Machine-learning estimates for real and hypothetical materials

| Formula | Symmetry | Method | Adsorption energy E$_{ads}$ of Cl at the r2SCAN level [eV] |
|---|---|---|---|
| (001) SmPt3Sn surface | P4mm | ML-DFT-r2SCAN | -1.88 |